Compound & Symmetry & Theory & Interband ε2 at 1.5 eV \\
\hline
orthorhombic strontium aluminum titanium oxide Sr3AlTiO7 & Pnnm & ML-r2SCAN+U & 0.63 \\
rhombohedral gold indium telluride AuIn3Te4 & R3m & ML-r2SCAN+rVV10 & 4.52 \\
orthorhombic zirconium nickel silicide Zr3NiSi2 & Pnma & ML-r2SCAN & 23.2 \\
hexagonal zirconium ruthenium phosphide ZrRuP2 & P6_3/mmc & ML-r2SCAN & 23.8 \\
TiSiTe & P4/nmm & ML-r2SCAN+rVV10 & 11.0 \\
tetragonal lanthanum platinum arsenide LaPt2As2 & P4/nmm & ML-r2SCAN & 16.3 \\
orthorhombic Ba3Co2Ru9 intermetallic & Immm & ML-r2SCAN & 31.4 \\
rhombohedral magnesium platinum germanide Mg2Pt3Ge & R-3m & ML-r2SCAN & 28.4 \\
orthorhombic Yb3CoSn6 intermetallic & Cmcm & ML-r2SCAN & 25.1 \\
Rh2CuP & Fm-3m & ML-r2SCAN & 20.1 \\
cubic barium lanthanum boride BaLaB12 & Fm-3m & ML-r2SCAN & 0.583 \\
Ca2IrGa2 & C2/m & ML-r2SCAN & 19.0 \\